Estimates for ideal, clean interfaces

Task: estimate the estimated r2SCAN+rVV10 result for matlockite-type BaHCl(001) on top of cubic Mg3NF3(100).
Answer: work of separation 0.6 J/m2

Q: What does estimated r2SCAN+rVV10 give for tetragonal MoO2(101) on top of monoclinic Ta6S(001)?
A: The work of separation is 3.86 J/m2.

Task: estimate the estimated r2SCAN+rVV10 result for Pnma Co2Si(100) on Fm-3m Rb2PbCl6(100) (remark: this method failed a lab check: work of separation).
Answer: work of separation 0.75 J/m2

Q: What does estimated r2SCAN+rVV10 give for CaF2-type NiSi2(111) on top of L12 TmIn3(110)?
A: The work of separation is 1.85 J/m2.

Task: estimate the estimated r2SCAN+rVV10 result for ζ-Fe2N-type W2C(010) on top of hexagonal Ti2InN(0001).
Answer: work of separation 5.3 J/m2

Task: estimate the estimated r2SCAN+rVV10 result for L12 ScRh3(111) on top of Fe2P-type Pd2Si(0001).
Answer: work of separation 3.63 J/m2

Q: What does estimated r2SCAN+rVV10 give for Cd(0001) on HfGeO4(112) (scheelite structure) (remark: this method failed a lab check: a work of adhesion's change between two substrates)?
A: The work of separation is 0.92 J/m2.

Task: estimate the estimated r2SCAN+rVV10 result for Fm-3m Al(100) on Pnma CaSnO3(010) (remark: this method failed a lab check: work of separation).
Answer: work of separation 2.51 J/m2

Task: estimate the estimated r2SCAN+rVV10 result for monoclinic Ir4Si5(001) on top of trigonal Ge2As2Te5(0001) (remark: this method failed a lab check: work of separation).
Answer: work of separation 1.01 J/m2

Task: estimate the estimated r2SCAN+rVV10 result for body-centered cubic Li(110) on top of hexagonal MgTe(10-10) (remark: this method failed a lab check: work of separation).
Answer: work of separation 0.83 J/m2

Q: What does estimated r2SCAN+rVV10 give for anti-ThCr2Si2-type La2BiO2(103) on top of tetragonal MnIr(101)?
A: The work of separation is 1.82 J/m2.

Q: What does estimated r2SCAN+rVV10 give for rhombohedral perovskite LaCuO3(10-14) on top of tetragonal AlInP2(100) [zincblende (110)] (remark: this method failed a lab check: work of separation)?
A: The work of separation is 3 J/m2.